# ML estimates for known or invented materials

ML-DFT (r2SCAN) predicts that a (100) slab of GaAl$_{4}$P$_{5}$ (gallium aluminum phosphide) (Cmc2$_{1}$) has a surface energy of 0.92 J/m2. ML-DFT (r2SCAN) predicts that a (100) slab of Y-Nb-Pt-Bi compound Y$_{8}$NbPt$_{7}$Bi$_{8}$ (F$\bar{4}$3m) has a surface energy of 1.04 J/m2. ML-r2SCAN+rVV10 predicts that a (201) slab of Fr$_{5}$S$_{8}$ (francium sulfide) (C2/m) has a surface energy of 0.25 J/m2. ML-DFT (r2SCAN) predicts that a (110) slab of ScGaCu$_{2}$O$_{4}$ (scandium gallium copper oxide) (Pna2$_{1}$) has a surface energy of 0.88 J/m2. ML-DFT (r2SCAN) predicts that the ClIrPt$_{2}$ (221) surface (P4/mmm) has a surface energy of 0.54 J/m2. ML-DFT (r2SCAN) predicts that a (10$\bar{1}$1) slab of Mg-Pd-Al compound MgPd$_{2}$Al$_{3}$ (P6/mmm) has a surface energy of 1.36 J/m2. ML-DFT (r2SCAN) gives the (101) surface of La2MgMnC (Pmma) a surface energy of 0.94 J/m2. ML-DFT (r2SCAN) gives the Zr$_{2}$ZnSb$_{3}$Pd$_{10}$ (100) surface (Cmmm) a surface energy of 0.84 J/m2.